Values estimated by a neural network for known or invented materials (not calculations).

When cubic Mg4Ti6Nb3In2 (space group F-43m, cubic) is calculated with ML-r2SCAN, the electron-phonon resistivity at 300 K is 139 μΩ-cm. We ran ML-r2SCAN on hexagonal ZrMoP (space group P-62m, hexagonal) and found that its electron-phonon resistivity at 300 K is 52 μΩ-cm.